Formula & Functional & Interfacial energy σ [J/m²] \\
\hline
PtSn$_{2}$/AlGaSb$_{2}$(001) interface & ML-DFT-r2SCAN & 0.47 \\